Calculated results with some random noise added

ferroelectric orthorhombic hafnia, Ti-on-Hf substitution adjacent to a native O interstitial
functional: approximate HSE
binding energy (positive if they attract) (Ti_Hf(0) + O_i(-2) → Ti_Hf–O_i(-2)): 0.02 eV

α-aluminum oxide, F-on-O substitution adjacent to a N-on-O substitution
functional: approximate HSE
binding energy (positive if they attract) (F_O(+1) + N_O(+2) → F_O–N_O(+3)): -0.5 eV